Estimated by a model fitted to DFT

Q: What does ML-estimated HSE06 give for interstitial Be next to interstitial Mn in β-Ga2O3?
A: The binding energy (positive if they attract) (Be_i(+2) + Mn_i(+1) → Be_i–Mn_i(+3)) is -0.46 eV.

Task: estimate the ML-HSE06 result for Si on N's site next to Y on Ga's site in wurtzite GaN.
Answer: Fermi-level-dependent binding energy at the conduction band's bottom -0.36 eV